At the ML-r²SCAN level, amorphous Si66La30Mg4 oxynitride with 12% N (remark: a learned potential made the glass) shows a formation energy of -2.9 eV/atom.
At the ML-r²SCAN level, a-Si0.75Sr0.14Al0.11O1.81 (remark: a learned potential made the glass) shows a formation energy of -3.0 eV/atom.
According to ML-r²SCAN, a-La0.74Si0.15Sr0.11O1.52 (remark: a learned potential made the glass) has a formation energy of -3.4 eV/atom.
At the ML-r²SCAN level, amorphous germanium oxynitride (N/(N+O) = 0.4) (remark: a learned potential made the glass) shows a formation energy of -1.4 eV/atom.